Q: What does ML-DFT (r2SCAN) give for Ti–Zr–O glass (19.3 at.% Ti, 14 at.% Zr and 66.7 at.% O) (remark: a learned potential made the glass)?
A: The static dielectric constant is 27.6.

Q: What does ML-DFT (r2SCAN) give for amorphous Ge45Sb26In9Te20 (remark: a learned potential made the glass)?
A: The static dielectric constant is 32.5.

Q: What does ML-DFT (r2SCAN) give for GeSiSe glass (atomic ratio Ge:Si:Se = 57:27:16) (remark: a learned potential made the glass)?
A: The static dielectric constant is 18.1.

Task: estimate the ML-DFT (r2SCAN) result for Si–Hf–O glass (17.3 at.% Si, 16 at.% Hf and 66.7 at.% O) (remark: a learned potential made the glass).
Answer: static dielectric constant 8.8

Q: What does ML-DFT (r2SCAN) give for amorphous Bi56Ge44 oxide (remark: a learned potential made the glass)?
A: The static dielectric constant is 18.3.

Q: What does ML-DFT (r2SCAN) give for La–Hf–Bi–O glass (18.7 at.% La, 13.1 at.% Hf, 5.6 at.% Bi and 62.6 at.% O) (remark: a learned potential made the glass)?
A: The static dielectric constant is 23.5.

Task: estimate the ML-DFT (r2SCAN) result for Zn–Sn–Si–W–O glass (17.8 at.% Zn, 9.5 at.% Sn, 6.4 at.% Si, 4.2 at.% W and 62.1 at.% O) (remark: a learned potential made the glass).
Answer: static dielectric constant 12.0

Q: What does ML-DFT (r2SCAN) give for Te–Bi–Zr–Hf–O glass (17.9 at.% Te, 6.5 at.% Bi, 6.2 at.% Zr, 3.8 at.% Hf and 65.6 at.% O) (remark: a learned potential made the glass)?
A: The static dielectric constant is 19.9.

Task: estimate the ML-DFT (r2SCAN) result for Hf–La–Bi–O–N glass (19.7 at.% Hf, 13.4 at.% La, 8.8 at.% Bi, 29.1 at.% O and 29.1 at.% N) (remark: a learned potential made the glass).
Answer: static dielectric constant 25.9

Q: What does ML-DFT (r2SCAN) give for Al–Si–B–Zn–O glass (16.1 at.% Al, 10.7 at.% Si, 9.6 at.% B, 1.9 at.% Zn and 61.8 at.% O) (remark: a learned potential made the glass)?
A: The static dielectric constant is 5.63.

Q: What does ML-DFT (r2SCAN) give for AgSeS glass (atomic ratio Ag:Se:S = 10:72:18) (remark: a learned potential made the glass)?
A: The static dielectric constant is 12.8.

Task: estimate the ML-DFT (r2SCAN) result for Si–Mg–Y–O–N glass (23 at.% Si, 16.9 at.% Mg, 3.5 at.% Y, 34 at.% O and 22.7 at.% N) (remark: a learned potential made the glass).
Answer: static dielectric constant 9.6

Q: What does ML-DFT (r2SCAN) give for Nb–Si–O glass (25.6 at.% Nb, 3.5 at.% Si and 70.9 at.% O) (remark: a learned potential made the glass)?
A: The static dielectric constant is 19.9.

Q: What does ML-DFT (r2SCAN) give for Al–Ba–Mg–O glass (21 at.% Al, 12.5 at.% Ba, 11.2 at.% Mg and 55.3 at.% O) (remark: a learned potential made the glass)?
A: The static dielectric constant is 10.9.

Task: estimate the ML-DFT (r2SCAN) result for Sn–Zn–Ge–O glass (28.1 at.% Sn, 4.2 at.% Zn, 2.4 at.% Ge and 65.3 at.% O) (remark: a learned potential made the glass).
Answer: static dielectric constant 14.4

Q: What does ML-DFT (r2SCAN) give for AlSiTe glass (atomic ratio Al:Si:Te = 20:11:69) (remark: a learned potential made the glass)?
A: The static dielectric constant is 13.7.